MgGeN2 (100) with a Nd (0001) overlayer
functional: ML-r2SCAN+rVV10 with HSE06 band edges
remark: this method failed a lab check; 4f levels left out
n-SBH: 1.64 eV

Pbcn FeAl3Si2(001) on Pmc21 AlInN2(110) [wurtzite (10-10)]
functional: ML-r2SCAN+rVV10 with HSE06 band edges
remark: this method failed a lab check
n-SBH: 0.10 eV

InF3 (01-12) with a PtAl (111) overlayer
functional: ML-r2SCAN+rVV10 with HSE06 band edges
remark: this method failed a lab check
n-SBH: 0.53 eV

Pbam Ti9Se2(010) on P63/mmc BN(0001)
functional: ML-r2SCAN+rVV10 with HSE06 band edges
remark: this method failed a lab check
n-SBH: 2.38 eV

MgTe2 (110) with a PdTe2 (0001) overlayer
functional: ML-r2SCAN+rVV10 with HSE06 band edges
remark: this method failed a lab check
n-SBH: 1.04 eV

LaCuO2 (01-12) with a Bi (01-12) overlayer
functional: ML-r2SCAN+rVV10 with HSE06 band edges
remark: this method failed a lab check
n-SBH: 1.94 eV

Pnma Nb2C(100) on Fd-3m La2Zr2O7(110)
functional: ML-r2SCAN+rVV10 with HSE06 band edges
remark: this method failed a lab check
n-SBH: 1.40 eV

BaO (100) with a NbPd3 (001) overlayer
functional: ML-r2SCAN+rVV10 with HSE06 band edges
remark: this method failed a lab check
n-SBH: 0.00 eV

Mg2GeO4 (111) with an YGa2 (0001) overlayer
functional: ML-r2SCAN+rVV10 with HSE06 band edges
remark: this method failed a lab check
n-SBH: 0.80 eV

CdZnTe2 (112) [zincblende (110)] with a ZrPtGe (001) overlayer
functional: ML-r2SCAN+rVV10 with HSE06 band edges
remark: this method failed a lab check
n-SBH: 0.52 eV

Ag3AsS3 (11-20) with a hexagonal C (0001) overlayer
functional: ML-r2SCAN+rVV10 with HSE06 band edges
remark: this method failed a lab check
n-SBH: 1.14 eV

orthorhombic AlNbO4 (010) with a TaO2 (100) overlayer
functional: ML-r2SCAN+rVV10 with HSE06 band edges
remark: this method failed a lab check
n-SBH: 0.35 eV

t-HfO2 (100) with a TaSi2 (10-10) overlayer
functional: ML-r2SCAN+rVV10 with HSE06 band edges
remark: this method failed a lab check
n-SBH: 1.98 eV

Sb2Te2Se (0001) with an Ir (110) overlayer
functional: ML-r2SCAN+rVV10 with HSE06 band edges
remark: this method failed a lab check
n-SBH: -0.14 eV

AlSb (110) with a TaB (010) overlayer
functional: ML-r2SCAN+rVV10 with HSE06 band edges
remark: this method failed a lab check
n-SBH: 1.02 eV

ZnCO3 (10-14) with a MoC (11-20) overlayer
functional: ML-r2SCAN+rVV10 with HSE06 band edges
remark: this method failed a lab check
n-SBH: 2.30 eV

Fm-3m TaN(100) on C2/m AlNbO4(001)
functional: ML-r2SCAN+rVV10 with HSE06 band edges
remark: this method failed a lab check
n-SBH: 0.35 eV

P63/mmc PdTe(10-10) on P42/mnm RuIn3(001)
functional: ML-r2SCAN+rVV10 with HSE06 band edges
remark: this method failed a lab check
n-SBH: 0.35 eV

SrTiO3 (100) with an Al (111) overlayer
functional: ML-r2SCAN+rVV10 with HSE06 band edges
remark: this method failed a lab check
n-SBH: 0.24 eV

ZnTiO3 (10-14) with a SrSn2As2 (0001) overlayer
functional: ML-r2SCAN+rVV10 with HSE06 band edges
remark: this method failed a lab check
n-SBH: 0.67 eV

K3Sb (0001) with a V3B4 (001) overlayer
functional: ML-r2SCAN+rVV10 with HSE06 band edges
remark: this method failed a lab check
n-SBH: -0.44 eV

MgGeN2 (100) with a HfSi (001) overlayer
functional: ML-r2SCAN+rVV10 with HSE06 band edges
remark: this method failed a lab check
n-SBH: 1.70 eV

P63/mmc Co(0001) on I41/amd ThSiO4(100)
functional: ML-r2SCAN+rVV10 with HSE06 band edges
remark: this method failed a lab check
n-SBH: 2.60 eV

CdO (100) with a TiSi2 (111) (Fddd) overlayer
functional: ML-r2SCAN+rVV10 with HSE06 band edges
remark: this method failed a lab check
n-SBH: -0.99 eV

KAl3 (110) (I-4m2) with a Ti (0001) overlayer
functional: ML-r2SCAN+rVV10 with HSE06 band edges
remark: this method failed a lab check
n-SBH: 0.38 eV

monoclinic HfZrO4 (001) [ferroelectric hafnia (100)] with a Be (10-10) overlayer
functional: ML-r2SCAN+rVV10 with HSE06 band edges
remark: this method failed a lab check
n-SBH: 1.13 eV

NaCl (100) with a Pd2Si (10-10) overlayer
functional: ML-r2SCAN+rVV10 with HSE06 band edges
remark: this method failed a lab check
n-SBH: 2.78 eV

MgTe2 (110) with a NiTe2 (0001) overlayer
functional: ML-r2SCAN+rVV10 with HSE06 band edges
remark: this method failed a lab check
n-SBH: 0.99 eV

Ba4Sb2O (001) with a CoSi2 (111) overlayer
functional: ML-r2SCAN+rVV10 with HSE06 band edges
remark: this method failed a lab check
n-SBH: 0.49 eV

Pm-3m LaSn3(111) on Fm-3m KI(100)
functional: ML-r2SCAN+rVV10 with HSE06 band edges
remark: this method failed a lab check
n-SBH: 1.59 eV

LaCrO3 (100) with a VIr3 (100) overlayer
functional: ML-r2SCAN+rVV10 with HSE06 band edges
remark: this method failed a lab check
n-SBH: 1.96 eV

K2S3 (100) with a SrRuO3 (100) overlayer
functional: ML-r2SCAN+rVV10 with HSE06 band edges
remark: this method failed a lab check
n-SBH: 1.37 eV